Estimates, from a fitted model

Each compound, then its ML-estimated total thermal conductivity [W/(m K)]
NaLi$_{3}$Se$_{2}$ (C2/m, no. 12): 3.29
Cs$_{2}$Se: 0.78
SbBr5: 0.79
HfIrSb (F-43m): 7.6
Ba$_{17}$SrSn$_{6}$Ge$_{3}$: 0.470
GePbS$_{2}$: 0.84
CdInO$_{3}$: 9.3
MoS$_{0.31}$Se$_{1.69}$: 22.0
Cu$_{3}$NbS$_{3.88}$Se$_{0.12}$: 3.70
Te$_{2}$CCl$_{8}$: 0.75
Mn$_{2}$FeC: 9.7
Ag$_{3}$MnS$_{4}$: 0.78
CaK$_{6}$O$_{4}$: 1.89
NaAlS$_{2}$ (I-42d, no. 122): 3.76
HfSeO$_{4}$ (I4$_{1}$/amd, no. 141): 3.45
MnSe2Cl6: 1.28
ZrRu0.1Co0.9Sb: 10.3
Sn$_{3}$NiP$_{4}$: 15.4
BaMg(TiO$_{3}$)$_{2}$: 2.85
CoSbSe: 6.3
KAlS2: 2.34
CdInGeP$_{3}$: 5.5
AgVSe2: 0.77
BSbBr6: 0.63